Estimates, from a fitted model

compound | ML-estimated volume per atom [Å³]
ErBiPt (F4̄3m) = 24.1
RbSr(HoBr₄)₃ = 33.5
Na3Hg2P5S16 = 23.1
Sc₈W = 23.5
CsTbP2H2CS7 = 22.6
TlHSr₃ = 32.0
Dy₃Sb₂H₃Se₉ = 23.4
Ag₆As₂Pd₃Se₁₅Si₃ = 23.3
SnH₃CdAsO₃ = 14.24
La₃PrCo₈Ge₀.₄P₇.₆ = 15.77
BaCa₄Na₂N₄ = 19.17
Tb₂Se₀.₈S₀.₂O₂ (P3̄m1) = 17.40
HoAl₄Mo = 17.38
Li₃Ni₂ = 13.31
CsLiCrO4 = 17.73
Dy₄Al₁₂Cr = 18.64
Eu₂Al₆S₁₁ = 22.1
Ti₃Zn₂Sn₄ = 19.41
SbAs₃O₄F₆ = 15.88
In2NF6 = 14.77
Sm₃MoO₆I₃ = 20.4
Ba₅Ge₂C₂O₁₃ = 16.15
PrDy₃Br₁₂ = 32.2
CdAs₂N₁₂Se₁₈Rb₆F₁₂ = 22.4
NaTeRh = 21.9
Ca₂SrIrO₆ (R3̄m) = 13.41
NdH₂SO₅I = 15.00
Fe₃GeSe₃Br₇ = 27.7
TbAg₃Ge₃H₂O₁₀ = 13.00
K₃SmAl₃B₁₂S₁₂I = 20.7
TaI₅ = 38.6
Sr₂P₂H₂CO₇ = 12.36